Surrogate-model predictions

{"compound": "Fd-3m LaMg2(100) on F-43m TiPtGe(100)", "method": "ML-r2SCAN+rVV10", "remark": "this method failed a lab check: work of separation", "work of separation [J/m²]": 2.8}
{"compound": "cubic DyH2(110) on triclinic In4Sn3O12(001)", "method": "ML-r2SCAN+rVV10", "remark": "this method failed a lab check: work of separation", "work of separation [J/m²]": 2.6}
{"compound": "marcasite-type NiSb2(010) on orthorhombic Ba3P4(010)", "method": "ML-r2SCAN+rVV10", "remark": "this method failed a lab check: work of separation", "work of separation [J/m²]": 0.9}
{"compound": "D022 NbGa3(112) on hexagonal ZnO(11-20)", "method": "ML-r2SCAN+rVV10", "remark": "this method failed a lab check: work of separation", "work of separation [J/m²]": 1.9}
{"compound": "P63/mmc Zr(10-11) on Pm-3m TmIn3(111)", "method": "ML-r2SCAN+rVV10", "work of separation [J/m²]": 2.8}
{"compound": "cubic Fe(110) on bcc Li(110)", "method": "ML-r2SCAN+rVV10", "work of separation [J/m²]": 2.1}
{"compound": "tetragonal Zr2Ni(211) on hexagonal NbN(10-10)", "method": "ML-r2SCAN+rVV10", "work of separation [J/m²]": 4.1}
{"compound": "cubic MgAg(110) on tetragonal TaAs(103)", "method": "ML-r2SCAN+rVV10", "work of separation [J/m²]": 1.6}